Surrogate-model predictions

| formula | space group | system | method | work function [eV] |
|---|---|---|---|---|
| Si6NbW3(10-2) | P21/m | - | ML-r²SCAN | 4.57 |
| Ta2VCu3Ir9 | Ama2 | (100) surface | ML-GGA-PBEsol | 5.05 |
| HgSe | Fm-3m | (100) surface | ML-r²SCAN | 5.21 |
| Ca3Ga7Cu4SiRh2(101) | P4/mmm | - | ML-r²SCAN | 3.60 |
| PtGa6(101) | P4/mmm | - | ML-r²SCAN | 4.24 |
| GaIr4Mn3(112) | P4/mmm | - | ML-r²SCAN | 4.84 |
| Pd3Y(001) | P-4m2 | - | ML-r²SCAN | 4.44 |
| Al8W3(112) | C2/m | - | ML-r²SCAN | 4.48 |
| TiZn3Cu4(101) | P4/mmm | - | ML-r²SCAN | 4.32 |
| TiAu2Te6(10-10) | P-31m | - | ML-r²SCAN | 4.84 |
| Rb(111) | Im-3m | - | ML-r2SCAN+rVV10 | 2.15 |
| CdPd2Ir2(100) | C2/c | - | ML-r²SCAN | 4.57 |
| Pd4AsSe7(10-2) | P21 | - | ML-r²SCAN | 5.26 |
| Tc3YSi2(120) | Cccm | - | ML-r2SCAN+rVV10 | 4.25 |
| SnPd5Ca(102) | P4/mmm | - | ML-r2SCAN+rVV10 | 4.10 |
| CuAg6Mn2(110) | P4/mnc | - | ML-r2SCAN+rVV10 | 4.28 |
| SnY2(010) | Pnma | - | ML-r²SCAN | 3.53 |
| Ga3CrW4(110) | I4/mcm | - | ML-r²SCAN | 4.68 |
| AlMo4V5(001) | C2/m | - | ML-r²SCAN | 4.37 |
| Al4Ga4Zn4Zr(001) | I4/mmm | - | ML-r²SCAN | 4.35 |
| Au2Sn3NbTa4Lu(100) | Fm-3m | - | ML-r²SCAN | 3.96 |
| NiFe3La2Ge4(010) | C222 | - | ML-r²SCAN | 2.18 |
| GaMgLa2(130) | Cmcm | - | ML-GGA-PBEsol | 3.20 |
| GaSb | P63/mmc | (10-10) surface | ML-r2SCAN+rVV10 | 4.61 |
| MoTe(13-40) | P63/m | - | ML-r²SCAN | 5.07 |
| AlTh2H4(213) | I4/mcm | - | ML-r²SCAN | 3.15 |
| Al4Ge(01-12) | R-3m | - | ML-r²SCAN | 4.18 |
| TaS5Te | P4/mmm | (102) surface | ML-GGA-PBEsol | 4.99 |
| Sr3Bi5Se(10-11) | P-6c2 | - | ML-r2SCAN+rVV10 | 3.79 |
| AuCu6PdZr2(120) | F222 | - | ML-GGA-PBEsol | 4.42 |
| Be5Sb2As4(101) | I41/amd | - | ML-r2SCAN+rVV10 | 4.92 |
| Cd2Gd(10-11) | P6/mmm | - | ML-r²SCAN | 3.50 |